A fitted model's guesses for materials that may not exist (not first-principles results).

With ML-HSEsol, we obtain for Li10Mg4MoN8 in I-4m2 an estimated VBM–CBM gap of 3.15 eV. With ML-HSE06, we obtain for YGaS3 in Cmcm an estimated VBM–CBM gap of 2.01 eV. With ML-QSGW, we obtain for Si2Te3O in C2 an estimated VBM–CBM gap of 2.65 eV. With ML-HSE06, we obtain for Y3PSe2 in C2/m an estimated VBM–CBM gap of 0.00 eV. Calculations on LiInS2 in I-42d with ML-HSEsol yield an estimated VBM–CBM gap of 3.27 eV. With ML-DD-RSH-CAM with spin-orbit coupling, we obtain for Mg2CdSiSe3S4 in P3m1 an estimated VBM–CBM gap of 2.13 eV. Calculations on RbHf2Br9 in P2/c with ML-HSE06 yield an estimated VBM–CBM gap of 4.18 eV. With ML-HSE06, we obtain for LaNaCu6Ga4Rh4O24 in P2/m an estimated VBM–CBM gap of 0.15 eV. With ML-HSE06, we obtain for K2SbCl5 in C2 an estimated VBM–CBM gap of 3.69 eV. Calculations on CdSeBr in P21/m with ML-HSE06 yield an estimated VBM–CBM gap of 2.15 eV. With ML-HSE06, we obtain for Hf2TaSe6 in C2/m an estimated VBM–CBM gap of 0.00 eV. With ML-HSE06, we obtain for Li3TaSe4 in C2/c an estimated VBM–CBM gap of 1.95 eV. With ML-HSE06, we obtain for Rb4NaMg6Si6As13 in Cc an estimated VBM–CBM gap of 1.87 eV. Calculations on Dy(OH)2Cl in P21/m with ML-HSE06 (remark: 4f levels left out) yield an estimated VBM–CBM gap of 6.26 eV. Calculations on KMg4Bi3 in R-3m with ML-HSE06 yield an estimated VBM–CBM gap of 0.59 eV. Calculations on Be6Cd3Te2S3O4 in Pmma with ML-G0W0 with spin-orbit coupling yield an estimated VBM–CBM gap of 2.79 eV.